Machine-learning estimates, not calculations

ML-r2SCAN+rVV10 gives a film of monoclinic As₂Te₃(001) on orthorhombic CaSO₄(100) a W_sep of 0.23 J m-2. ML-r2SCAN+rVV10 gives a film of tetragonal TiAl₃(112) on bcc Mo(110) a W_sep of 4.71 J m-2. ML-r2SCAN+rVV10 gives P4/mmm FePt(100) on Fm-3m NaCl(100) (remark: this method failed a lab check: work of separation) a W_sep of 0.58 J m-2. ML-r2SCAN+rVV10 gives a film of cubic HoTl(110) on hexagonal Pt₂Ge(101̄1) a W_sep of 3.39 J m-2. ML-r2SCAN+rVV10 gives a film of rock-salt ThSe(100) on tetragonal ScVO₄(110) (remark: this method failed a lab check: work of separation) a W_sep of 1.66 J m-2. ML-r2SCAN+rVV10 gives a film of CrB-type TaB(010) on rhombohedral Th₃N₄(0001) (remark: this method failed a lab check: work of separation) a W_sep of 3.52 J m-2. ML-r2SCAN+rVV10 gives a film of tetragonal PbTiO₃(100) on cubic PbSe(110) a W_sep of 0.65 J m-2. ML-r2SCAN+rVV10 gives I4/m Hf5Te4(100) on Fm-3m TiN(100) a W_sep of 0.56 J m-2. ML-r2SCAN+rVV10 gives CuZn(110) in contact with KCl(001) (remark: this method failed a lab check: a work of adhesion's change between two substrates) a W_sep of 0.33 J m-2. ML-r2SCAN+rVV10 gives R-3m CsICl2(11-20) on P63mc GaN(10-10) a W_sep of 0.41 J m-2. ML-r2SCAN+rVV10 predicts that a film of tetragonal NbAs(001) on tetragonal TaMoN(001) has a W_sep of 3.01 J m-2. ML-r2SCAN+rVV10 predicts that P3121 IrGe4(10-11) on P21/m ZrTe3(001) has a W_sep of 0.5 J m-2. ML-r2SCAN+rVV10 gives F-43m AlP(110) on Pn-3m Ag2O(110) a W_sep of 2.79 J m-2. ML-r2SCAN+rVV10 gives a film of Pu2C3-type Y₂C₃(110) on tetragonal Mo₅Si₃(110) a W_sep of 2.91 J m-2. ML-r2SCAN+rVV10 predicts that a film of cubic Mo₃Ga(110) on orthorhombic antiperovskite Sr₃SiO(010) (remark: this method failed a lab check: work of separation) has a W_sep of 1.87 J m-2. ML-r2SCAN+rVV10 gives a film of cubic YZn(110) on rhombohedral HgIn(011̄2) a W_sep of 2.02 J m-2. ML-r2SCAN+rVV10 predicts that a film of trigonal Ta₂C(0001) on trigonal CaMg₂N₂(0001) (remark: this method failed a lab check: work of separation) has a W_sep of 1.32 J m-2. ML-r2SCAN+rVV10 gives Pm-3n Nb3Pt(111) on I4/mmm TiAl3(001) a W_sep of 3.74 J m-2. ML-r2SCAN+rVV10 gives Ag(111) in contact with WSi₂(101) (remark: this method has passed no lab check, and failed one on pairs that react) a W_sep of 2.25 J m-2. ML-r2SCAN+rVV10 gives a film of rutile RuO₂(110) on orthorhombic antiperovskite Sr₃SiO(010) (remark: this method failed a lab check: work of separation) a W_sep of 2.67 J m-2. ML-r2SCAN+rVV10 gives a film of trigonal Sb₂Te(0001) on orthorhombic TiSi(001) a W_sep of 1 J m-2. ML-r2SCAN+rVV10 gives a film of tetragonal CuGaSe₂(101) on tetragonal Sr₂TiO₄(110) a W_sep of 1.12 J m-2. ML-r2SCAN+rVV10 gives a film of tetragonal Mo₃B₂(201) on rhombohedral Ni₃Se₂(101̄1) a W_sep of 2.48 J m-2. ML-r2SCAN+rVV10 gives P4/mmm MnPd(110) on P63/mmc La(0001) a W_sep of 2.73 J m-2.